Surrogate-model predictions

According to ML-estimated r²SCAN+rVV10, CsCl-type TiRe(111) on a cubic Nb₃Sn(111) substrate has a W_sep of 6.29 J/m².

At the ML-estimated r²SCAN+rVV10 level, cubic SrTiO₃(100) on a cubic Cs₂TeBr₆(100) substrate shows a W_sep of 0.23 J/m².

At the ML-estimated r²SCAN+rVV10 level, hexagonal Cr₂AlC(0001) on a tetragonal FeNi(101) substrate shows a W_sep of 5.33 J/m².

At the ML-estimated r²SCAN+rVV10 level, B32 LiGa(111) on a hexagonal AuSn(101̄0) substrate shows a W_sep of 1.42 J/m².

At the ML-estimated r²SCAN+rVV10 level, tetragonal Ta₂Ni(101) on a cubic LaSn₃(100) substrate shows a W_sep of 3.2 J/m².

According to ML-estimated r²SCAN+rVV10, cubic HfN(100) on a cubic AuZn(111) substrate has a W_sep of 2.05 J/m².

At the ML-estimated r²SCAN+rVV10 level, full-Heusler Co₂FeSi(110) on a tetragonal Dy₂O₂Te(103) substrate (remark: this method failed a lab check: work of separation) shows a W_sep of 1.66 J/m².

According to ML-estimated r²SCAN+rVV10, P42/mnm RuIn3(101) on Fm-3m HfO2(110) has a W_sep of 0.93 J/m².

At the ML-estimated r²SCAN+rVV10 level, Pd(001)/anti-anatase-type Mo₂N(100) (remark: this method has passed no lab check, and failed one on pairs that react) shows a W_sep of 3.72 J/m².

According to ML-estimated r²SCAN+rVV10, tetragonal PaAs₂(001) on a B2 TbZn(100) substrate has a W_sep of 2.5 J/m².

According to ML-estimated r²SCAN+rVV10, Pm-3m Ni3Ge(111) on R-3 MgTiO3(0001) (remark: this method failed a lab check: work of separation) has a W_sep of 0.81 J/m².

At the ML-estimated r²SCAN+rVV10 level, cubic Laves phase PrMg₂(111) on a cubic KCl(100) substrate (remark: this method failed a lab check: work of separation) shows a W_sep of 0.32 J/m².

According to ML-estimated r²SCAN+rVV10, body-centered cubic Ta(100) on a hexagonal MoP(0001) substrate has a W_sep of 5.12 J/m².

At the ML-estimated r²SCAN+rVV10 level, body-centered cubic K(111) on a hexagonal Dy(0001) substrate shows a W_sep of 0.64 J/m².

According to ML-estimated r²SCAN+rVV10, cubic Laves phase MgCu₂(110) on a hexagonal LiPd(0001) substrate has a W_sep of 2.89 J/m².

At the ML-estimated r²SCAN+rVV10 level, cubic ThN(111) on a cubic CdTe(111)A substrate (remark: this method failed a lab check: work of separation) shows a W_sep of 1.63 J/m².

According to ML-estimated r²SCAN+rVV10, Ni(111)/molybdenum disilicide-type WSi₂(110) (remark: this method has passed no lab check, and failed one on pairs that react) has a W_sep of 4.5 J/m².

According to ML-estimated r²SCAN+rVV10, L12 TmIn₃(100) on a face-centered cubic Pb(100) substrate has a W_sep of 1.28 J/m².

At the ML-estimated r²SCAN+rVV10 level, hexagonal PtSn(101̄1) on a cubic PbTe(111) substrate (remark: this method failed a lab check: work of separation) shows a W_sep of 1.1 J/m².

According to ML-estimated r²SCAN+rVV10, P63mc InN(10-10) on Pn-3m Cu2O(111) has a W_sep of 1.75 J/m².

According to ML-estimated r²SCAN+rVV10, cubic LaNi₂(111) on an orthorhombic Na₂PtO₂(010) substrate (remark: this method failed a lab check: work of separation) has a W_sep of 1.22 J/m².

According to ML-estimated r²SCAN+rVV10, TaN(101̄1) [P6̄2m] on a cubic HfB₁₂(110) substrate has a W_sep of 3.92 J/m².

At the ML-estimated r²SCAN+rVV10 level, hexagonal Ti(0001) on an orthorhombic FeAl₆(111) substrate shows a W_sep of 3.79 J/m².

At the ML-estimated r²SCAN+rVV10 level, cubic GeTe(110) on a cubic pyrochlore Ca₂Nb₂O₇(110) substrate shows a W_sep of 0.44 J/m².

According to ML-estimated r²SCAN+rVV10, CsCl-type TbMg(111) on a Cu3Au-type VIr₃(110) substrate has a W_sep of 4.19 J/m².

According to ML-estimated r²SCAN+rVV10, cubic V₃Si(110) on a tetragonal WSi₂(101) substrate has a W_sep of 4.84 J/m².

At the ML-estimated r²SCAN+rVV10 level, tetragonal Y₂BiO₂(103) on a tetragonal Ta₂Si(101) substrate shows a W_sep of 1.95 J/m².

At the ML-estimated r²SCAN+rVV10 level, α-Tl(0001) on a tetragonal TiAl(001) substrate shows a W_sep of 2.32 J/m².

At the ML-estimated r²SCAN+rVV10 level, NaCl-type InTe(111) on a tetragonal Rb₂CaH₄(001) substrate (remark: this method failed a lab check: work of separation) shows a W_sep of 0.25 J/m².

At the ML-estimated r²SCAN+rVV10 level, hexagonal NbSe₂(0001) on a B1 NdS(100) substrate shows a W_sep of 1.28 J/m².

At the ML-estimated r²SCAN+rVV10 level, Na(110)/Ta-ended 211 MAX-type Ta₂AlC(0001) (remark: this method has passed no lab check, and failed one on pairs that react) shows a W_sep of 1.48 J/m².

At the ML-estimated r²SCAN+rVV10 level, CsCl-type VTc(110) on a tetragonal Ba₂OTe(001) substrate (remark: this method failed a lab check: work of separation) shows a W_sep of 1.06 J/m².